Calculated results with some random noise added

Task: estimate the approximate HSE06 result for P diffusing interstitially in bixbyite scandium(III) oxide (1- charge state).
Answer: 3D migration barrier 1.29 eV

Q: What does approximate r2SCAN give for diffusion of the Sc_Hf-v_Hf complex in polar orthorhombic hafnium dioxide (5- charge state) (remark: The guest and the vacancy have formal charges of one sign, so they may repel, and be kept together only by the definition; The r2SCAN search in 96 sites also met a path whose top is at only about 2.2 eV)?
A: The E_mig along [0 0 1] is 2.7 eV.